A fitted model's guesses (not first-principles results).

We ran ML-r2SCAN+D3 on a-As32Sb11Se19S38 (at.%) (remark: a learned potential made the glass) and found that its predicted gap without tail states is 1.80 eV. When an In_Ge center in GeSiS4 (space group I-4) is calculated with ML-HSE06 (remark: further charges may be stable), the transition level above valence band (0/-1) is 0.71 eV. We ran ML-r²SCAN on FeZn15Sn4 (space group P4/mmm) and found that its bulk modulus is 73 GPa. We ran ML-HSE06 on W3Te4Se2 (space group P1) and found that its predicted band gap is 0.99 eV.